Machine-learning estimates, not calculations

I41/amd Sn(110) on Pnma SnS(100)
functional: ML-r²SCAN+rVV10
remark: this method failed a lab check: work of separation
work of separation: 0.45 J/m²